# Neural-network predictions

We ran ML-r2SCAN+U shifted to the HSE06 gap on AcPuCl2F4 (space group C2/m, monoclinic) and found that its ideal solar cell efficiency η (thickness L = 0.5 μm, direct absorption) is 0 %.
We ran ML-r2SCAN+rVV10 shifted to the HSE06 gap on Cs2Li4BiSb (space group Pmm2) and found that its ideal solar cell efficiency η (thickness L = 0.5 μm, direct absorption) is 21 %.
When CsK2CdCl5 (space group Immm) is calculated with ML-r2SCAN+rVV10 shifted to the HSE06 gap, the ideal solar cell efficiency η (thickness L = 0.5 μm, direct absorption) is 0 %.
When KHg(NO3)F2 (space group P6_3/mmc, hexagonal) is calculated with ML-r2SCAN shifted to the HSE06 gap, the ideal solar cell efficiency η (thickness L = 0.5 μm, direct absorption) is 0 %.
We ran ML-r2SCAN+U shifted to the HSE06 gap on Bi5W(PTe4)6 (space group P1) and found that its ideal solar cell efficiency η (thickness L = 0.5 μm, direct absorption) is 23 %.
When Mo2AgPbF8 (space group Cmmm, orthorhombic) is calculated with ML-r2SCAN shifted to the HSE06 gap, the ideal solar cell efficiency η (thickness L = 0.5 μm, direct absorption) is 1 %.
When In25AlO39 (space group R3, rhombohedral) is calculated with ML-r2SCAN+U shifted to the HSE06 gap, the ideal solar cell efficiency η (thickness L = 0.5 μm, direct absorption) is 3 %.
When Pb3Bi2Te6 (space group P3_112, trigonal) is calculated with ML-r2SCAN shifted to the HSE06 gap, the ideal solar cell efficiency η (thickness L = 0.5 μm, direct absorption) is 23 %.
We ran ML-r2SCAN+rVV10 shifted to the HSE06 gap on SrYCuSe3 (space group P2_1/m, monoclinic) and found that its ideal solar cell efficiency η (thickness L = 0.5 μm, direct absorption) is 12 %.
We ran ML-r2SCAN shifted to the HSE06 gap + spin-orbit coupling on Cs5K5AtICl8 (space group P2/c) and found that its ideal solar cell efficiency η (thickness L = 0.5 μm, direct absorption) is 0 %.
We ran ML-r2SCAN+U shifted to the HSE06 gap on Li8Mn4O11 (space group P1, triclinic) and found that its ideal solar cell efficiency η (thickness L = 0.5 μm, direct absorption) is 3 %.
When Ba2P6O17 (space group P2_1, monoclinic) is calculated with ML-r2SCAN shifted to the HSE06 gap, the ideal solar cell efficiency η (thickness L = 0.5 μm, direct absorption) is 0 %.